Provenance: each value below was estimated by a machine-learned model emulating the named method, and none was calculated or measured. Some random noise has been added.

When the interface between Ta(110) and HfO2(001) (baddeleyite structure) containing 7.6 O atoms per square nanometre (remark: this method failed a lab check: a work of adhesion's change between two substrates) is treated with ML-estimated r2SCAN+rVV10, the relaxed work of separation (cost per unit area of detaching the film, with the impurity on the more favourable face) is 2.25 J/m2.
If ML-estimated HSE06 is used for ZnTe containing a single Ti interstitial and the Zn vacancy as nearest neighbours, the resulting binding energy (energy released when two neutral defects form a neutral pair) is about 3.9 eV.
At the ML-estimated HSE06 level, the complex binding energy (sum of the two neutral formation energies minus that of the neutral pair) for a complex of P on the Ga sublattice and a single W interstitial at nearest-neighbour separation in Ga2O3 (C2/m) is 0.70 eV.
Note on interstitial O at the buried interface of VSi2-covered SiGe(001) (remark: an idealized interface): segregation energy (minimum dopant energy over interface sites minus its energy within the semiconductor) with ML-estimated r2SCAN is -1.2 eV.
In the case of As at a site normally held by Si and a single Au atom replacing Ge in adjacent positions in the SiGe, ordered as zinc blende (the real alloy is random) lattice (remark: all defects neutral), the pair binding energy from ML-estimated HSE06 is 1.5 eV.
The relaxed interfacial work of separation that ML-estimated r2SCAN+rVV10 assigns to the In(101)/B-ended aluminium diboride-type VB2(0001) interface after the addition of F at an areal density of 8.6 nm^-2 (remark: this method has passed no lab check, and failed one on pairs that react) is 1.4 J/m2.
Evaluating the bulk-to-interface transfer energy (dopant energy at the best interface site minus that in the semiconductor) for an extra B atom between lattice sites at the buried interface of Au3Zn (relaxed from COD 1510522)-covered Si(111) (remark: an idealized interface) with ML-estimated r2SCAN gives -1.94 eV.
Density functional theory with ML-estimated HSE06 puts the pair binding strength (energy by which the neutral pair lies below its separate neutral constituents) for Fe occupying one Si site and substitutional P on the Si site side by side in SiGe, ordered as zinc blende (the real alloy is random) at 1.58 eV.
ML-estimated HSE06 | the first-neighbour pair formed by interstitial W and the C-on-In substitution in zinc-blende InP | defect binding energy (pair and separate parts all uncharged, positive means bound) | 3.89 eV
Estimated segregation energy (dopant energy at the best interface site minus that inside the semiconductor) for a single F interstitial at the interface of Pt3In on Si(110) (remark: an idealized interface) (ML-estimated r2SCAN): -0.6 eV.
System: S on the As sublattice and Cl on the As sublattice on neighbouring sites in AlAs; functional: ML-estimated HSE06; pair binding strength (energy by which the neutral pair lies below its separate neutral constituents): 0.09 eV.
With the ML-estimated r2SCAN functional, the interfacial segregation energy (energy at the preferred interface site, taking the semiconductor interior as zero) for the Al_i defect at the boundary between Ge(110) and a film of Gd3Si5 (remark: an idealized interface) works out to -2.35 eV.
The work of separation (relaxed, with the impurity staying on whichever surface gives the lower energy) that ML-estimated r2SCAN assigns to a layer of Ru(0001) on a substrate of Pd-ended PdCoO2(0001) (delafossite structure) with a sheet density of 1.0e15 S atoms per cm² sandwiched between them (remark: not checked against measurements) is 2.2 J/m2.
For Mg substituting for Si placed at the amorphous La0.8Si0.2O1.6-on-Si(001) interface (remark: an idealized interface; a learned potential made the glass), the ML-estimated r2SCAN interfacial segregation energy (energy at the preferred interface site, taking the semiconductor interior as zero) is about -2.1 eV.
